{"formula": "MgAg2GeTe4", "sg": "I-42m, #121", "xc": "ML-r2SCAN and r2SCAN+rVV10", "low-frequency dielectric constant": 12.0}
{"formula": "Ac6NiB4W3O25", "sg": "P4/mmm, #123", "xc": "ML-r2SCAN+U, with HSE06's ε∞", "low-frequency dielectric constant": 19.1}
{"formula": "Ti2TeSe6", "sg": "C2/m, #12", "xc": "ML-r2SCAN and r2SCAN+rVV10", "low-frequency dielectric constant": 85}
{"formula": "lanthanum gadolinium copper oxide (La17GdCu6O36)", "sg": "Cm, #8", "xc": "ML-r2SCAN+U and HSE06", "low-frequency dielectric constant": 19.2}
{"formula": "Sn5PoTe4", "sg": "R3m", "xc": "ML-r2SCAN and r2SCAN+rVV10", "low-frequency dielectric constant": 123}
{"formula": "SH4LiF3", "sg": "P21/c", "xc": "ML-r2SCAN and r2SCAN+rVV10", "low-frequency dielectric constant": 4.55}
{"formula": "strontium calcium indium oxide (SrCa7In16O32)", "sg": "P-43m, #215", "xc": "ML-r2SCAN", "low-frequency dielectric constant": 10.7}
{"formula": "hafnium zirconium tin fluoride (Hf3ZrSn4F32)", "sg": "P-1, #2", "xc": "ML-r2SCAN0", "low-frequency dielectric constant": 6.09}
{"formula": "yttrium aluminum sulfide (Y3AlS6)", "sg": "Pnma, #62", "xc": "ML-r2SCAN and HSE06", "low-frequency dielectric constant": 13.8}
{"formula": "zinc barium chromium sulfide (ZnBaCr4S8)", "sg": "P2/c, #13", "xc": "ML-r2SCAN and HSE06", "low-frequency dielectric constant": 13.4}
{"formula": "UTiP2WO10", "sg": "C2, #5", "xc": "ML-r2SCAN+U and HSE06", "low-frequency dielectric constant": 12.6}
{"formula": "Cs2LiNbO4", "sg": "Fddd", "xc": "ML-r2SCAN and r2SCAN+rVV10", "low-frequency dielectric constant": 8.2}
{"formula": "CuAsS2", "sg": "Pna21", "xc": "ML-r2SCAN and r2SCAN+rVV10", "low-frequency dielectric constant": 13.5}
{"formula": "MnFe2Pt2P6O24", "sg": "R-3, #148", "xc": "ML-r2SCAN+U and HSE06", "low-frequency dielectric constant": 9.4}
{"formula": "Hf5Rb4NO14", "sg": "Pnnm, #58", "xc": "ML-r2SCAN+rVV10", "low-frequency dielectric constant": 15.8}
{"formula": "Ge2S3", "sg": "P-31m", "xc": "ML-r2SCAN and r2SCAN+rVV10", "low-frequency dielectric constant": 9.0}